Estimated by a model fitted to DFT

Crystal & Method & Remark & Ideal work of separation [J/m^2] \\
\hline
I4/mcm Fe2B(001) on Pna21 ZnSiN2(010) & surrogate r2SCAN+rVV10 & this method failed a lab check: work of separation & 3.19 \\
P-6m2 WC(11-20)/P4/mmm NbIr(100) & surrogate r2SCAN+rVV10 & - & 5.44 \\
Pm-3m HfIr$_3$(100)/P4/mmm MnIr(101) & surrogate r2SCAN+rVV10 & - & 5.28 \\
Re(0001)/γ-LiAlO2-type LiAlO$_2$(100) interface & surrogate r2SCAN+rVV10 & this method failed a lab check: a work of adhesion's change between two substrates & 0.68 \\